Approximate values from a learned model (not calculations)

Calculations on bilayer Co3Mn2Te2 with ML-r2SCAN+rVV10 (remark: this method failed a lab check) yield an interlayer separation energy of 0.44 J m-2.